compound & symmetry & method & predicted change in band gap per unit volumetric strain [eV] \\
\hline
CaCrAl$_{3}$O$_{7}$ & C2/m & ML-r²SCAN+U & -2.21 \\